According to ML-r²SCAN+U, rhombohedral Sr3IrCrO6 [R-3c] has a bulk modulus B0 of 131 GPa. At the ML-r2SCAN level, orthorhombic Sc4AuCSb [Cmcm] shows an ωp of 1.3 eV. According to ML-r²SCAN+rVV10, Si–La–Ca–O glass (22.3 at.% Si, 9.5 at.% La, 4.7 at.% Ca and 63.5 at.% O) (remark: a learned potential made the glass) has a density of 3.7 g cm⁻³. At the ML-r2SCAN level, amorphous Sn45Zn22In19Sb14 oxide (remark: a learned potential made the glass) shows a static dielectric constant of 15. At the ML-HSE06 level, Al–Ta–Ti–O glass (19.3 at.% Al, 12.4 at.% Ta, 2.8 at.% Ti and 65.5 at.% O) (remark: a learned potential made the glass) shows an estimated band gap including tail states of 4.6 eV. According to an ML model of a dielectric-dependent hybrid + SOC, YScO3/Sr0.5Pb0.5ZrO3 on SrZrO3(001) (remark: this method failed a lab check) has an Ev(YScO3) - Ev(Sr0.5Pb0.5ZrO3) of -0.7 eV. At the ML-r²SCAN+rVV10 level, orthorhombic PdF4(110)/trigonal Ge2As2Te5(0001) (remark: this method failed a lab check) shows a work of interfacial separation of 1.2 J m⁻². According to ML-HSE06 + SOC, the GaAs/In0.1875Ga0.8125As0.1875Sb0.8125 interface, pseudomorphic on In0.375Ga0.625As(001) (remark: this method failed a lab check) has an Ec(In0.1875Ga0.8125As0.1875Sb0.8125) - Ec(GaAs) of 0.3 eV. At the ML-r²SCAN+rVV10 with HSE06 band edges level, In on Mo's site in Mo2TeSe3 [P-6m2] (remark: further charges may be stable) shows a (0/+1) defect level above the top of the valence band of 0.2 eV. At the ML-r2SCAN level, a neutral Yb vacancy defect in trigonal YbSm3Y4V2Zn10 [P-3m1] (Yb-rich) shows a formation energy E_f of 2.0 eV. According to ML-r2SCAN, tetragonal V5MnAl2 [I4/mmm] has a shear elastic modulus of 88 GPa. At the ML-DD-r²SCANH with spin-orbit coupling level, C11H13N5O6 [P-1] shows an estimated band-gap energy of 4.9 eV.